{"compound": "RbCuUS₃", "space_group": "Cmcm", "method": "ML-r2SCAN+rVV10", "energy separation to the next valence band of the same spin [eV]": 0.004}
{"compound": "La₄Mn₃TiO₁₂", "space_group": "R3", "method": "ML-r2SCAN+U", "lattice vibrational free energy at 600 K [meV per atom]": -70}
{"compound": "MnCoAs", "space_group": "F4̄3m", "method": "ML-r2SCAN", "lattice vibrational free energy at 600 K [meV per atom]": -126}
{"compound": "LaSb5Br12", "space_group": "R-3m", "system": "N on Br's site, in the growth that favours it most", "method": "ML-r2SCAN with HSE06 band edges", "remark": "further charges may be stable", "charge-state -1 formation energy (EF at the VB maximum) [eV]": 3.70}
{"compound": "Li₄Mn₃OF₁₁", "space_group": "P1̄", "method": "ML-r2SCAN+U", "energy separation to the next conduction band of the same spin [eV]": 0.19}
{"compound": "I₂NaAlSn₂", "space_group": "Ibam", "method": "ML-r2SCAN+rVV10", "energy separation between the two highest valence bands [eV]": 0.343}
{"compound": "Hf₃Ru₂Ni₅Sb₅", "space_group": "P6/mmm", "method": "ML-r2SCAN", "abs(P(EF)) [%]": 3.2}
{"compound": "Gd2FeSi2", "space_group": "C2/m", "method": "ML-r2SCAN", "reflectivity at 650 nm [%]": 46.7}